Machine-learning estimates, not calculations

4H-SiC (P63mc), Ge on Si's site next to interstitial Co by ML-predicted HSE06 hybrid DFT → binding energy (isolated defects minus complex) for Ge_Si× + Coᵢ′ ⇌ (Ge_Si-Coᵢ)′ 0.06 eV
α-quartz SiO2 (P3221), interstitial Cu next to interstitial N by ML-predicted HSE06 hybrid DFT → binding energy (isolated defects minus complex) for neutral defects 4.63 eV
ferroelectric orthorhombic HfO₂, Cd dopant on a Hf site neighboring a C dopant on an O site by surrogate HSE06 hybrid DFT → binding energy (isolated defects minus complex) for neutral defects 5.61 eV
ZrSiO4 (I41/amd), C on Zr's site next to In on Zr's site by estimated HSE06 hybrid DFT → binding energy (isolated defects minus complex) for neutral defects 0.85 eV
wurtzite AlN (P6₃mc), Sn dopant on an Al site neighboring a Ge dopant on an Al site by ML-HSE06 hybrid DFT → binding energy (isolated defects minus complex) for Fermi level in the middle of the gap -0.55 eV
alpha-Al2O3 (R-3c), Sn on Al's site next to interstitial O by surrogate HSE06 hybrid DFT → binding energy (isolated defects minus complex) for neutral defects 2.04 eV
rutile TiO₂, F dopant on an O site neighboring an Ag dopant on a Ti site by ML-HSE06 hybrid DFT → binding energy (isolated defects minus complex) for Fermi level in the middle of the gap 0.36 eV
InGaZnO4 (P2/m), La on In's site next to interstitial Cr, an ordered alloy by surrogate HSE06 hybrid DFT → binding energy (isolated defects minus complex) for La_In× + Crᵢ× ⇌ (La_In-Crᵢ)× 0.23 eV
zinc blende InP, Na at an interstitial site neighboring the In vacancy by ML-estimated HSE06 hybrid DFT → binding energy (isolated defects minus complex) for V_In′′′ + Naᵢ• ⇌ (V_In-Naᵢ)′′ 1.56 eV
2H-MoS₂, P dopant on a S site neighboring an Al dopant on a Mo site by surrogate HSE06 hybrid DFT → binding energy (isolated defects minus complex) for Al_Mo′′ + P_S′ ⇌ (Al_Mo-P_S)′′′ -0.81 eV
2H-WS₂, S vacancy neighboring a Se dopant on a S site by ML-HSE06 hybrid DFT → binding energy (isolated defects minus complex) for Se_S× + V_S× ⇌ (Se_S-V_S)× 0.02 eV
rhombohedral LaAlO₃, I dopant on an O site neighboring a Ga dopant on an Al site by surrogate HSE06 hybrid DFT → binding energy (isolated defects minus complex) for Fermi level at the conduction band minimum 0.19 eV